All results below come from a machine-learned surrogate that estimates what the named method would give; none is a calculation or measurement. Some random noise has been added.

For an overlayer of Fe(110) on TiN(001) (rock salt structure) with 1/3 ML of S at the buried interface (remark: this method has passed no lab check, and failed one on pairs that react), the ML-r2SCAN+rVV10 work of separation (relaxed, with the impurity staying on whichever surface gives the lower energy) is 0.8 J/m².
Within the ML-r2SCAN approximation, the segregation energy (best interface site versus semiconductor bulk, negative values favour pile-up) for an extra Ta atom between lattice sites at the Sn/Si(110) interface (remark: an idealized interface) takes the value about -1.5 eV.
The ML-HSE06 prediction for the pair binding strength (energy by which the neutral pair lies below its separate neutral constituents) of Sn substituting for Ti next to one Ni atom in place of a host Ti atom in tetragonal SrTiO3 is 0.19 eV.
Based on ML-r2SCAN, the bulk-to-interface segregation energy for the WGe2/Si(111) heterointerface hosting the Zn-on-Si substitution (remark: an idealized interface) is estimated at -1.8 eV.
The ML-r2SCAN data give the work of separation for the Pd(001)/C-ended tungsten carbide-type WC(0001) interface with 5.7e14 atoms/cm² of F (remark: not checked against measurements) as about 1.9 J/m².
For a pair of adjacent defects in ZnSe comprising Ni occupying one Zn site and one F atom in an interstitial position (remark: all defects neutral), we find the ML-HSE06 defect-pair binding energy to be 2.3 eV.
Next is the nearest-neighbour pair of an interstitial vanadium atom and Cl on the O sublattice in α-Al2O3, where ML-HSE06 puts the pair binding energy (neutral charge states, negative if unbound) at about -0.8 eV.
